A fitted model's guesses for materials that may not exist (not calculations)

compound & theory & remark & work of separation per unit area [J/m²] \\
\hline
face-centered cubic Au(111) grown on cubic GaAs(110) & ML-r²SCAN+rVV10 & this method failed a lab check & 1.21 \\
hexagonal Zr(101̄0) grown on monoclinic Lu₂WO₆(100), coincidence cell 2 & ML-r²SCAN+rVV10 & this method failed a lab check & 2.70 \\
Imm2 Cu2SnTe3(121) on P212121 BaGeO3(001) & ML-r²SCAN+rVV10 & this method failed a lab check & 0.49 \\
hexagonal Sr(0001) grown on tetragonal ZnSnAs₂(100) & ML-r²SCAN+rVV10 & this method failed a lab check & 1.92 \\
hexagonal Co(101̄0) grown on cubic CaO(100) & ML-r²SCAN+rVV10 & this method failed a lab check & 1.15 \\
orthorhombic CdP₂(100) grown on cubic BaO(100) & ML-r²SCAN+rVV10 & this method failed a lab check & 0.66 \\
P63/mmc LiO(10-10) on I-42m Cu2WS4(001) & ML-r²SCAN+rVV10 & this method failed a lab check & 0.24 \\
hexagonal BN(0001) grown on orthorhombic AlO₂H(100) & ML-r²SCAN+rVV10 & this method failed a lab check & 0.34 \\
tetragonal PrSF(001) grown on orthorhombic Mo₂C(010), coincidence cell 2 & ML-r²SCAN+rVV10 & this method failed a lab check & 2.16 \\
orthorhombic Ca₃SiO(110) grown on cubic CsPbCl₃(100) & ML-r²SCAN+rVV10 & this method failed a lab check & 1.21 \\
L12 ScRh₃(100) grown on tetragonal Cu₂ZnSiTe₄(001) & ML-r²SCAN+rVV10 & this method failed a lab check & 2.52 \\
monoclinic GeS₂(001) grown on tetragonal WO₃(001) & ML-r²SCAN+rVV10 & this method failed a lab check & 0.14 \\
full-Heusler Co₂FeAl(111) grown on tetragonal MgAs₄(100) & ML-r²SCAN+rVV10 & this method failed a lab check & 2.54 \\
tetragonal BaNb₄O₆(001) grown on cubic CdS(100) & ML-r²SCAN+rVV10 & this method failed a lab check & 0.98 \\
B1 HoS(100) grown on orthorhombic YGe(010), coincidence cell 3 & ML-r²SCAN+rVV10 & this method failed a lab check & 1.20 \\
cubic LaSb(100) grown on tetragonal InPS₄(100) & ML-r²SCAN+rVV10 & this method failed a lab check & 0.53 \\